Estimates, from a fitted model

compound | ML-estimated hardness [GPa]
Y0.95Er0.05Co is 3.02
Mn3CoSi0.63Ge0.37 is 8.6
Cr0.98Mn0.02CoNi is 1.99
RuSi0.3Ge0.7 is 9.9
ZnYbFe2Al10 is 5.7
AuNb is 2.85
LiBrO3 is 2.56
Hf1.38Ni2Sn1.62 is 7.4
AsF3 is 0.87
Al3B is 4.12
RbLaEuS3 is 1.78
TlMn2B2 is 6.1
Rh2AlTiHf2Ge3 is 7.0
Ir0.5Sn0.5O2 is 14.2
Sn4Te5 is 0.88
FeNiGa2 is 3.44